# Surrogate-model predictions for possibly hypothetical materials (not simulated directly)

When BaSnO3(100) deposited on CaO(100), lattice match 2 is calculated with ML-r²SCAN+rVV10 (remark: this method failed a lab check), the work of separation is 1.3 J/m².

We ran ML-r²SCAN+rVV10 on BaMoO3(100) deposited on MoN(11-20) (remark: this method failed a lab check) and found that its work of separation is 3.4 J/m².

We ran ML-r²SCAN with hybrid band edges on the Si–amorphous ZrO1.45N0.36 interface (remark: a learned potential made the glass; this method failed a lab check) and found that its conduction band offset (Zr1O1.45N0.36 relative to Si) is 0.8 eV.

When tetragonal Ba2MnO6Zr in I4/mmm is calculated with ML-r²SCAN+U, the G-modulus is 105 GPa.

When orthorhombic As3LaSi in Pna21 is calculated with ML-r²SCAN+rVV10, the lattice contribution to the thermal conductivity at 300 K (directional average, single isotope per element, r2SCAN + BTE) is 4 W/(m K).

When ZrRuSi on a Ge(100) substrate is calculated with ML-r2SCAN, the γ_int is 0.9 J/m².

We ran ML-r²SCAN+rVV10 with HSE06 band edges on Ag3Sn(001) deposited on InAs(110) (remark: this method failed a lab check) and found that its electron injection barrier is -0.3 eV.

When YGa6 on AlN(10-10) is calculated with ML-r2SCAN, the γ_int is 1.5 J/m².

When niobium on the tungsten site in cubic N2W in Fd-3m is calculated with ML-HSE06 (remark: further charges may be stable), the (0/−1) CTL above the VBM is 0.3 eV.

We ran ML-r²SCAN+D3 on GeSbTeSe glass (atomic ratio Ge:Sb:Te:Se = 11:17:38:34) (remark: a learned potential made the glass) and found that its predicted Eg excluding tail states is 1.2 eV.

We ran ML-r²SCAN+rVV10 on SnTeSe glass (atomic ratio Sn:Te:Se = 9:23:68) (remark: a learned potential made the glass) and found that its modulus of elasticity is 15 GPa.

When the (100) orthorhombic CuPd2 surface in Pnma is calculated with ML-r2SCAN, the WF is 4.9 eV.

When trigonal AlMoO4Zn in P-3 is calculated with ML-r²SCANh, the high-frequency dielectric constant is 4.1.

We ran ML-r2SCAN on the (11-20) rhombohedral La2MgO6Sn surface in R-3 (from the bulk band edges) and found that its ionisation energy is 6.5 eV.

We ran ML-HSE06 + spin-orbit coupling on the AlAs1−xSbx (x = 0.5625)/ZnxCd1−xSe (x = 0.1875) interface, strained to InAs (001) (remark: this method failed a lab check) and found that its valence band offset of AlAs0.4375Sb0.5625 with respect to Zn0.1875Cd0.8125Se is 1.0 eV.

When ZrTe5(010) deposited on HoHg(111) is calculated with ML-r²SCAN+rVV10 (remark: this method failed a lab check), the work of separation is 2.0 J/m².

When La–Pb–Al–O glass (20.3 at.% La, 11.9 at.% Pb, 10.2 at.% Al and 57.6 at.% O) is calculated with ML-r²SCAN+rVV10 (remark: a learned potential made the glass), the gravimetric density is 6.3 g/cm3.

When an interstitial carbon atom in rhombohedral Au3CsK2Sb2 in R-3m is calculated with an ML model of the study of a defect (r²SCAN+rVV10, against HSE06's band edges) (remark: further charges may be stable), the ΔEf of the defect at midgap under optimal growth conditions for its formation is 4.2 eV.

When a stack with a mixed oxide of gadolinium (50%) and tin (50%) between amorphous SiO2 and amorphous HfO2 is calculated with ML-r2SCAN (remark: a learned potential made the glass; this method failed a lab check; the HfO2 is largely crystalline), the Vth shift is -0.23 V.

When rhombohedral N3SiTa4 in R3m is calculated with ML-r2SCAN, the predicted bandgap is 0.0 eV.

We ran ML-r2SCAN on tetragonal InLaRh2Si in P4/nmm and found that its plasma energy is 3.9 eV.

We ran ML-r²SCAN+rVV10 on the Na(110)/ZnAl2O4(001) interface (remark: this method failed a lab check) and found that its work of separation is 0.6 J/m².

When the (10-10) trigonal Al5As3Se5Si5Sn2 surface in P3m1 is calculated with ML-r²SCAN+rVV10, the ionisation energy is 5.1 eV.

When monoclinic CuLaSrTe3 in P21/m is calculated with ML-r²SCAN+rVV10, the E_f is -1.5 eV per atom.

When NiCoFeO4 in Imma (at 300 K) is calculated with ML-r²SCAN+U, the lattice contribution to thermal conductivity in the isotopically pure limit is 41 W/(m K).

We ran ML-r2SCAN on rhombohedral Ru3Si2Ta2 in R3m and found that its lattice contribution to the thermal conductivity at 300 K (directional average, single isotope per element, r2SCAN + BTE) is 16 W/(m K).

We ran ML-r2SCAN on rhombohedral CeNi8 in R32 and found that its E_f is -0.1 eV per atom.

When RbTmS2(10-14)/BaAgP(11-20) is calculated with ML-r²SCAN+rVV10 with HSE06 band edges (remark: 4f levels left out), the valence band offset of RbTmS2 with respect to BaAgP is -2.1 eV.

When monoclinic HgNaO in C2/m is calculated with ML-r²SCAN+rVV10, the effective mass (holes) is 1.5 m₀.

When a two-layer TcBr3 slab is calculated with ML-r²SCAN+rVV10 (remark: this method failed a lab check), the work of separation is 0.23 J/m².

We ran ML-r2SCAN on the Ta host with Au solute at T = 500 K and found that its grain-boundary segregation free energy ΔG_seg is -0.6 eV.

When the (101) surface of SrMg2Ge4 in C2/c is calculated with ML-RPBE, the RPBE-calculated nitrogen adsorption energy ΔE_N* is 0.1 eV.